Predictions of a model fitted to DFT for known or invented materials:

monoclinic BeAs2O4 [#14], Se_As
functional: ML-r2SCAN+rVV10 with HSE06 band edges
remark: further charges may be stable
charge-state transition level (+/0) referenced to the VBM: 2.74 eV